Estimates for ideal, clean interfaces

L12 TmIn₃(100)/cubic TiW(100) [bcc (100)] interface by estimated r2SCAN+rVV10 -> work of separation 3.43 J m-2
cubic ScN(100)/cubic C(111) interface by estimated r2SCAN+rVV10 -> work of separation 2.32 J m-2
cubic perovskite RbGeI₃(110)/cubic AgBr(100) interface by estimated r2SCAN+rVV10 -> work of separation 0.26 J m-2
tetragonal Nb₃Si₂(110)/α-CaF₂(111) interface by estimated r2SCAN+rVV10 (remark: this method failed a lab check: work of separation) -> work of separation 0.77 J m-2
hexagonal AlB₂(0001)/WC-type ZrTe(11-20) interface by estimated r2SCAN+rVV10 -> work of separation 2.07 J m-2
Cd(0001) on TaN-ended TaN(10−11) (tungsten carbide structure) by estimated r2SCAN+rVV10 (remark: this method has passed no lab check, and failed one on pairs that react) -> work of separation 1.7 J m-2
cubic NbC(100)/face-centered cubic Au(100) interface by estimated r2SCAN+rVV10 -> work of separation 1.98 J m-2
tetragonal Pd₄S(100)/tetragonal BaSrTi₂O₆(100) [perovskite (110)] interface by estimated r2SCAN+rVV10 (remark: this method failed a lab check: work of separation) -> work of separation 1.22 J m-2
Ga-terminated Ti₂GaC(0001) with a Ta(110) overlayer by estimated r2SCAN+rVV10 (remark: this method has passed no lab check, and failed one on pairs that react) -> work of separation 4.26 J m-2
hexagonal MgB₂(10-11)/B2 TbZn(110) interface by estimated r2SCAN+rVV10 -> work of separation 2.36 J m-2
hexagonal PtSb(10-11)/cubic perovskite KTaO₃(110) interface by estimated r2SCAN+rVV10 (remark: this method failed a lab check: work of separation) -> work of separation 0.74 J m-2
cubic HfRu(111)/MAX-phase Ti₂GaN(0001) interface by estimated r2SCAN+rVV10 -> work of separation 4.87 J m-2
CsCl-type HoRh(110)/rhombohedral BaTiO₃(11-20) interface by estimated r2SCAN+rVV10 (remark: this method failed a lab check: work of separation) -> work of separation 1.97 J m-2
fluorite-type PtIn₂(111)/hexagonal TaS₂(0001) interface by estimated r2SCAN+rVV10 -> work of separation 1.01 J m-2
P21/m HfTe3(001) on Pm-3n Mo3Si(110) by estimated r2SCAN+rVV10 -> work of separation 2.71 J m-2
face-centered cubic Th(110)/face-centered cubic Al(110) interface by estimated r2SCAN+rVV10 -> work of separation 2.53 J m-2
trigonal Sm₂O₂S(0001)/orthorhombic Ag₃PS₄(100) interface by estimated r2SCAN+rVV10 -> work of separation 0.55 J m-2
tetragonal BaTiO₃(110)/cubic Si(110) interface by estimated r2SCAN+rVV10 -> work of separation 1.95 J m-2
tetragonal SrHBr(001)/monoclinic Ba₂TiO₄(10-1) interface by estimated r2SCAN+rVV10 -> work of separation 0.56 J m-2
bcc Cs(110)/orthorhombic SrCaSi(100) interface by estimated r2SCAN+rVV10 (remark: this method failed a lab check: work of separation) -> work of separation 0.33 J m-2
delafossite PtCoO₂(01-12)/tetragonal CuGaSe₂(101) interface by estimated r2SCAN+rVV10 (remark: this method failed a lab check: work of separation) -> work of separation 1.22 J m-2
monoclinic HfTe₃(001)/hexagonal Ru(0001) interface by estimated r2SCAN+rVV10 -> work of separation 1.84 J m-2
orthorhombic Sb₂Se₃(100)/hexagonal PbI₂(0001) interface by estimated r2SCAN+rVV10 -> work of separation 0.16 J m-2
KMgF₃(110) with a RuAl(110) overlayer by estimated r2SCAN+rVV10 (remark: this method failed a lab check: a work of adhesion's change between two substrates) -> work of separation 0.56 J m-2
NaTaO₃(010) with a Pb(001) overlayer by estimated r2SCAN+rVV10 (remark: this method failed a lab check: a work of adhesion's change between two substrates) -> work of separation 0.37 J m-2
Pb(111) on WB(110) (α-MoB structure) by estimated r2SCAN+rVV10 (remark: this method has passed no lab check, and failed one on pairs that react) -> work of separation 1.53 J m-2
cubic Laves phase NdMg₂(111)/face-centered cubic Au(100) interface by estimated r2SCAN+rVV10 -> work of separation 2.97 J m-2
P4/mbm YB4(001) on Ia-3 In2O3(100) by estimated r2SCAN+rVV10 (remark: this method failed a lab check: work of separation) -> work of separation 3.17 J m-2
hexagonal Cd(0001)/rhombohedral KNdTe₂(10-11) interface by estimated r2SCAN+rVV10 (remark: this method failed a lab check: work of separation) -> work of separation 0.35 J m-2
cubic K₂Se(111)/rhombohedral MgPdF₆(01-12) interface by estimated r2SCAN+rVV10 -> work of separation 1.02 J m-2
Pm-3m NbRh3(110) on Pm-3m LaAlO3(110) by estimated r2SCAN+rVV10 (remark: this method failed a lab check: work of separation) -> work of separation 2.41 J m-2
Fm-3m Ir2P(110) on Pnma Sb2S3(101) by estimated r2SCAN+rVV10 (remark: this method failed a lab check: work of separation) -> work of separation 1.41 J m-2